Machine-learning estimates, not calculations

Q: What does ML-predicted HSE06 give for a pair made of Zn substituting for Ga and Si substituting for N in hexagonal GaN (remark: shallow levels aren't counted)?
A: The trap depth Ec − Et (-1/-2) is 0.77 eV.

Task: estimate the ML-estimated HSE06 result for a pair made of Ta substituting for Zr and In substituting for Si in zircon-type ZrSiO₄.
Answer: complex binding energy (positive if bound) for (In(Si)-Ta(Zr))⁻¹ formed from In(Si)⁻¹ + Ta(Zr)⁰ 0.24 eV